Estimates, from a fitted model

Columns: ML-estimated bandgap [eV]; ML-estimated bulk modulus [GPa]; ML-estimated Debye temperature θ_D [K]; ML-estimated dielectric constant; ML-estimated average volume per atom [Å³ per atom]
Lu3GaS6 = 2.9, 78, 271, 12.3, 22.1
TlAg2TaTe4 = 1.2, 17.2, 106, 11.7, 32.0
CoSrV2TeO6 = 1.6, 56, 312, 11.8, 15.13
Ca3H8 = 4.1, 44.8, 583, 10.3, 10.99
NaSm2F7 = 9.7, 76, 351, 9.5, 13.51
KSrP = 1.3, 30.8, 253, 12.1, 31.8
Sn0.96Al0.04Te = 0.27, 36.8, 196, 147, 31.7
CsLaTiO4 = 4.4, 68, 329, 27.1, 16.66
Cs3Sc2Te11 = 1.0, 22.3, 153, 13.3, 37.3
SrV2NiO7 = 2.0, 68, 398, 10.0, 12.92
Nd2Ni2O3S2 = 1.3, 101, 329, 19.8, 14.90
K6HgTe4 = 1.9, 17.1, 142, 8.2, 38.9
I-42d Ag0.93InZn0.07Se2 = 1.3, 45.6, 171, 10.6, 27.0
Sr5Ca0.99Ba0.01Te6 = 3.4, 37.9, 209, 10.3, 35.8
Rb4MgHg3Sn3Se12 = 1.9, 20.1, 146, 11.3, 31.0
Co2O16SnTe2W3 = 2.7, 78, 322, 16.3, 12.97
HRhS = 1.5, 116, 368, 13.2, 12.38
Li4.39Al0.61MoO6 = 3.3, 99, 606, 15.5, 8.67
hexagonal Ga0.9Mg0.1Se (P-6m2, #187) = 2.2, 36.6, 221, 9.9, 24.2
Nb2PCu0.1Ag0.9S10 = 1.6, 25.4, 228, 9.8, 22.7
Tl0.8In0.9Sn0.2Se2 = 1.6, 25.8, 152, 30.3, 28.2
BaLa2Te4 = 1.5, 40.2, 175, 16.9, 36.1
GeSb4O7 = 3.3, 40.5, 293, 18.4, 15.86
Ta6Mn4CO21 = 3.3, 162, 418, 22.1, 11.76
BaCdTeF = 2.2, 41.9, 194, 13.6, 26.4
Ti1.2Fe0.8O3 = 1.3, 157, 549, 21.1, 11.05
Lu0.25Ag2Bi0.75O3 = 1.3, 85, 210, 17.8, 15.02
NaTb0.98La0.02S2 = 3.7, 47.3, 306, 12.5, 23.0
Na2Nb4C4O19 = 3.6, 49.0, 400, 17.6, 12.87
BaSc5AgO9 = 4.3, 148, 491, 18.4, 12.93
I4/mcm Ba4.5Sr0.5Ge3 = 0.40, 28.5, 164, 27.1, 37.2
InOBr0.01Cl0.99 = 4.0, 37.6, 241, 9.0, 19.07